These calculated values have been blurred a little, so none is exact.

In this work, the (5+/2+) transition level above the valence band for N on O's site next to W on In's site in InGaZnO4 (P2/m, an ordered alloy) (remark: N_O–W_In(+5) is lower with its parts further apart; the host may rearrange around N_O–W_In(+5); N_O–W_In(+5) may not be converged) at the approximate hybrid DFT (HSE06) level is 0.97 eV.
The approximate hybrid DFT (HSE06) functional places the (0/2-) transition level above the valence band for a vacancy of Zn next to a vacancy of Zn in zinc-blende ZnS (F-43m) (remark: v_Zn–v_Zn(0) can rearrange into a lower defect; v_Zn–v_Zn can rearrange into a lower defect) at about 1.14 eV.
Density functional theory with approximate DFT (r2SCAN) puts the (4+/2+) transition level above the valence band for an aluminum-for-silicon substitution neighboring a silicon-on-nitrogen antisite defect in beta-Si3N4 (remark: Al_Si–Si_N(+4) may not be converged) at -0.1 eV.
Approximate hybrid DFT (HSE06) (1+/1-) transition level above the valence band for an oxygen-for-nitrogen substitution in w-AlN: 4.9 eV.
At the approximate DFT (r2SCAN) level, the (3+/2+) triple donor level above the valence band for a hafnium-for-silicon substitution neighboring a sulfur-for-oxygen substitution in alpha-quartz SiO2 (No. 154) (remark: Hf_Si–S_O(+3) may not be converged; the host may rearrange around Hf_Si–S_O(+2)) is about -0.53 eV.
Entry for a chlorine-for-oxygen substitution neighboring an oxygen-site vacancy in baddeleyite (ZrO2): approximate PBE0 (3+/2+) triple donor level above the valence band = 4.08 eV.
